Estimates from a network trained on simulations for possibly hypothetical materials:

1. C22H14BrN3 [Cc]: ML-r2SCAN+rVV10 electron effective mass 6.7 m₀
2. TiCu2O4 [Imma]: ML-r²SCAN electron effective mass 2.10 m₀
3. C11H14BrNO2 [P-1]: ML-r2SCAN+rVV10 electron effective mass 6.6 m₀
4. SO3 [P6/mmm]: ML-r²SCAN electron effective mass 0.58 m₀
5. C-type Er2Si2O7: ML-r²SCAN electron effective mass 0.49 m₀
6. Li2EuGeS4 [I-42m]: ML-r²SCAN electron effective mass 0.58 m₀
7. CuScS2 [C2/m]: ML-r²SCAN electron effective mass 0.80 m₀
8. Sc2O6Se [C2/c]: ML-r²SCAN electron effective mass 1.23 m₀
9. LaO4N [P-62m]: ML-r²SCAN electron effective mass 5.4 m₀
10. Ta7Cs3O19 [P6_3/m]: ML-r²SCAN electron effective mass 1.19 m₀
11. Ti2Si2O7 [P-1]: ML-r2SCAN+U electron effective mass 14.4 m₀
12. BeMnV2O6 [C2/c]: ML-r2SCAN+U electron effective mass 7.4 m₀
13. C14H10NaN5O3S2 [P2/c]: ML-r2SCAN+rVV10 electron effective mass 6.0 m₀
14. Fr2NpBr6 [Fm-3m]: ML-r2SCAN+rVV10 electron effective mass 9.5 m₀
15. Al5As4P [I-4]: ML-r2SCAN+rVV10 electron effective mass 0.34 m₀
16. CaSrNa2Cl6 [R3]: ML-r2SCAN+rVV10 electron effective mass 0.44 m₀
17. Sr4Ba8Se3S9 [P4/mmm]: ML-r²SCAN electron effective mass 0.48 m₀
18. PdK2H4 [I4/mmm]: ML-r²SCAN electron effective mass 0.73 m₀
19. CuBaGaCl4 [P2_1/m]: ML-r2SCAN+rVV10 electron effective mass 0.85 m₀
20. IrSrSiO6 [P312]: ML-r²SCAN electron effective mass 3.1 m₀
21. ZrAgNaS3 [P2_1/m]: ML-r²SCAN electron effective mass 0.95 m₀
22. Sr4Sc2Ga2Se5S5 [Cmc21]: ML-r²SCAN electron effective mass 0.58 m₀
23. PdPu3Br7 [P3m1]: ML-r2SCAN+rVV10 electron effective mass 15.1 m₀
24. N16F10 [P2_1/c]: ML-r2SCAN+rVV10 electron effective mass 13.4 m₀
25. KWO8P2 [P2_1/c]: ML-r2SCAN+U electron effective mass 12.4 m₀
26. PuTl2Br4Cl2 [C2/m]: ML-r2SCAN+rVV10 electron effective mass 13.8 m₀
27. Rb2Cr2UTe6 [R3]: ML-r2SCAN+rVV10 electron effective mass 1.70 m₀
28. Au3CdZn2Y3CaSe10 [I-42m]: ML-r2SCAN+rVV10 electron effective mass 0.213 m₀
29. C8H3F2VO [P2_12_12_1]: ML-r2SCAN+rVV10 electron effective mass 7.0 m₀
30. Ga2BiO5 [Pc]: ML-r²SCAN electron effective mass 1.08 m₀
31. Cd8H12BrCl3 [R3m]: ML-r²SCAN electron effective mass 0.36 m₀
32. AgUNp2KSe6 [C2/m]: ML-r2SCAN+rVV10 electron effective mass 4.0 m₀